# Estimates from a network trained on simulations for materials that may not exist (not calculations)

* amorphous SiO₂/HfO₂ with a mixed-oxide dipole layer (50% Al, 50% Ti, 3.6×10¹⁴ cations/cm²): ML-r2SCAN (remark: a learned potential made the glass; this method failed a lab check; the HfO2 is largely crystalline) threshold voltage shift 0.081 V
* amorphous SiO2/HfO2 with an oxide layer of 50% Cs and 50% Sc, at 10.9×10¹⁴ cations/cm²: ML-r2SCAN (remark: a learned potential made the glass; this method failed a lab check; the HfO2 is largely crystalline) threshold voltage shift -1.089 V
* amorphous SiO₂/HfO₂ with a mixed-oxide dipole layer (50% Mo, 50% Tm): ML-r2SCAN (remark: a learned potential made the glass; this method failed a lab check; the HfO2 is largely crystalline) threshold voltage shift -0.130 V
* amorphous SiO₂/HfO₂ with a mixed-oxide dipole layer (50% Nd, 50% Y): ML-r2SCAN (remark: a learned potential made the glass; this method failed a lab check; the HfO2 is largely crystalline) threshold voltage shift -0.505 V
* amorphous SiO₂/HfO₂ with a mixed-oxide dipole layer (50% Lu, 50% U, 3.6×10¹⁴ cations/cm²): ML-r2SCAN (remark: a learned potential made the glass; this method failed a lab check; the HfO2 is largely crystalline) threshold voltage shift -0.103 V
* SiO₂/HfO₂ (amorphous, dipole layer: Nb oxide, cation dose: 3.6×10¹⁴/cm²): ML-r2SCAN (remark: a learned potential made the glass; this method failed a lab check; the HfO2 is largely crystalline) threshold voltage shift -0.238 V
* amorphous SiO₂/HfO₂ with a mixed-oxide dipole layer (50% Be, 50% Ge): ML-r2SCAN (remark: a learned potential made the glass; this method failed a lab check; the HfO2 is largely crystalline) threshold voltage shift 0.089 V
* amorphous SiO2/HfO2 with an oxide layer of 50% B and 50% Tm, at 10.9×10¹⁴ cations/cm²: ML-r2SCAN (remark: a learned potential made the glass; this method failed a lab check; the HfO2 is largely crystalline) threshold voltage shift -0.191 V
* amorphous SiO₂/HfO₂ with a mixed-oxide dipole layer (75% Ga, 25% V): ML-r2SCAN (remark: a learned potential made the glass; this method failed a lab check; the HfO2 is largely crystalline) threshold voltage shift 0.076 V
* amorphous SiO₂/HfO₂ with a mixed-oxide dipole layer (75% Sc, 25% In): ML-r2SCAN (remark: a learned potential made the glass; this method failed a lab check; the HfO2 is largely crystalline) threshold voltage shift -0.115 V
* amorphous SiO₂/HfO₂ with a mixed-oxide dipole layer (50% Ac, 50% Ca): ML-r2SCAN (remark: a learned potential made the glass; this method failed a lab check; the HfO2 is largely crystalline) threshold voltage shift -0.766 V
* amorphous SiO₂/HfO₂ with a mixed-oxide dipole layer (75% Be, 25% Ge): ML-r2SCAN (remark: a learned potential made the glass; this method failed a lab check; the HfO2 is largely crystalline) threshold voltage shift 0.133 V